Machine-learning estimates, not calculations

formula, space group, case, method, remark, result
zinc-blende GaAs, F-43m, Ba on Ga's site next to Ta on Ga's site, ML-predicted DFT-HSE06, shallow levels aren't counted, trap level Et − Ev (0/+) 0.92 eV
cubic ZnTe (zinc telluride), F-43m, "Re_{i} diffusion, zinc-blende, net charge 0", surrogate DFT-HSE06, -, migration barrier 0.74 eV
wurtzite AlN, P63mc, Ca on Al's site next to Nb on Al's site, estimated DFT-HSE06, -, "binding energy Eb (Ca_{Al}^{0} + Nb_{Al}^{2+} -> (Ca_{Al}–Nb_{Al})^{2+}, positive if bound) 0.41 eV"
tetragonal tin monoxide, -, La_{Sn}-Be_{i}, estimated DFT-HSE06, -, "binding energy Eb (La_{Sn}^{-} + Be_{i}^{2+} -> (La_{Sn}–Be_{i})^{+}, positive if bound) 0.88 eV"
zinc-blende Si0.5Ge0.5, -, "P_{Ge}-W_{Si}, ordered arrangement of the alloy atoms", ML-estimated DFT-HSE06, -, "binding energy Eb (Fermi level in the middle of the gap, positive if bound) 0.33 eV"
tetragonal rutile tin dioxide, -, Li_{Sn}-H_{i}, estimated DFT-HSE06, shallow levels aren't counted, trap depth Ec − Et (0/+) 2.32 eV
cubic Au (gold), Fm-3m, "diffusion of Au-site Nb via Au vacancies, fcc", ML-predicted DFT-r2SCAN, -, migration barrier 0.58 eV
TiO2, P42/mnm, "Co migration by the interstitial mechanism, rutile, charge +2", surrogate DFT-HSE06, -, migration barrier 0.63 eV